Values estimated by a neural network for known or invented materials (not first-principles results):

We ran ML-DFT-r2SCAN on the RuO2/AlGaN2(0001) contact and found that its interface energy is -2.3 J/m². We ran ML-DFT-r2SCAN on the TaNi2Ga/ZnO(0001) contact and found that its interface energy is 0.0 J/m². When the HfSi2/AlP(110) contact is calculated with ML-DFT-r2SCAN, the interface energy is 0.9 J/m². When the PtSn/diamond(001) contact is calculated with ML-DFT-r2SCAN, the interface energy is 4.6 J/m².